A fitted model's guesses for possibly hypothetical materials:

## cubic PbS(100)/cubic Na2Se(111) heterojunction
ML-r2SCAN+rVV10 with HSE06 band edges results
barrier height for electrons going from Na2Se to PbS: -1.38 eV

## GaN(000-1) contacted by ScCu
ML-r2SCAN with HSE06 band edges results
remark: this method failed a lab check
hole injection barrier: 2.87 eV

## a-La0.46Zr0.43Te0.11O1.77
ML-r2SCAN+rVV10 results
remark: a learned potential made the glass
⟨CN_cation⟩: 6.34

## tetragonal Mo2YN (space group P4/nmm)
ML-DFT (r2SCAN) results
net magnetization: 0.000 Bohr magnetons per atom

## orthorhombic Cd2ZnS3 (space group Imm2)
ML-r2SCAN+rVV10 and r2SCAN results
elastic constant C33: 86 GPa

## cubic GaNaO2 (space group Fd-3m)
ML-r2SCAN shifted to the HSE06 gap results
long-wavelength refractive index: 1.77

## YHfIrO6 (space group P-31c)
ML-r2SCAN shifted to the HSE06 gap results
estimated energy difference ΔE (absorption onset minus band gap): 0.040 eV

## AgZnTaO4 (space group I-4)
ML-r2SCAN shifted to the HSE06 gap results
estimated energy difference ΔE (absorption onset minus band gap): 0.722 eV

## monoclinic HfTeS4 (space group P2/m)
ML-optB86b-vdW results
volume: 23.8 Å3/atom

## Zn(0001) on Ti-ended Ti2AlC(0001) (211 MAX structure)
ML-r2SCAN+rVV10 results
remark: this method failed a lab check
work of adhesion W_ad (at most 2γ_metal): 1.14 J m⁻²

## orthorhombic Au2Se3 (space group Fddd), cobalt replacing gold (Co_Au)
ML-r2SCAN+rVV10 with HSE06 band edges results
remark: further charges may be stable
(-1/0) level's depth below the conduction band minimum: 0.20 eV

## tetragonal PtNi3CuBa3 (space group I-4)
ML-DFT (r2SCAN) results
total density of states (TDOS) at E_F: 0.558 per eV per atom

## AgMg(110) on LaAlO3(11−20) (rhombohedral perovskite structure)
ML-r2SCAN+rVV10 results
remark: this method failed a lab check
wetting angle θ: 89 degrees

## NbNi2Sn (space group I4/mmm)
ML-r2SCAN+rVV10 results
volume: 14.4 Å3/atom

## V3PtN (space group Cmcm)
ML-DFT (r2SCAN) results
electrical resistivity times electron mean free path (ρ·λ) for transport along the best axis: 13.0 ×10⁻¹⁶ Ω m²

## Ca(BF4)2 (space group C2/c)
ML-DFT (r2SCAN) results
pressure derivative of the band gap: 112 meV/GPa

## cubic Hg2ZnSe3 (space group F-43m)
ML-r2SCAN+rVV10 and r2SCAN results
ΣI_IR: 1222 km/mol

## NaMnInF6 (space group P42nm), at 300 K
ML-r2SCAN+U results
50% thermal conductivity accumulation frequency: 51.1 1/cm

## monoclinic Mg2P2Se6 (space group C2/m)
ML-r2SCAN+rVV10 results
specific isochoric heat capacity c_v at T = 298 K: 0.386 J g⁻¹ K⁻¹

## monoclinic La15Ge7Bi2Ir7Au9 (space group C2)
ML-DFT (r2SCAN) results
ν: 0.343

## monoclinic InPdSr4 (space group C2/c)
ML-DFT (r2SCAN) results
fraction of incident sunlight absorbed by an opaque specimen: 40.6 %

## interface of GaAs1−xSbx (x = 0.0625) with InAs1−xSbx (x = 0.0625) (substrate: InP(001))
ML-HSE06 with spin–orbit coupling results
estimated bandgap of InAs0.9375Sb0.0625: 0.230 eV

## orthorhombic MnLi2Br6 (space group Pnnm)
ML-r2SCAN+U+rVV10 results
ρ: 4.09 g cm⁻³

## C13H15ClS4 (space group P1)
ML-r2SCAN+rVV10 shifted to the HSE06 gap results
estimated energy difference ΔE (absorption onset minus band gap): 0.040 eV